A fitted model's guesses for materials that may not exist (not simulated directly).

With ML-r²SCAN+rVV10, we obtain for Cs2Ag2Au2S3 (P1) an estimated direct gap Eg,dir with spin-orbit coupling included of 2.15 eV. With ML-r²SCAN+rVV10, we obtain for TlBeSbCl6 (P3) an estimated direct gap Eg,dir with spin-orbit coupling included of 3.79 eV.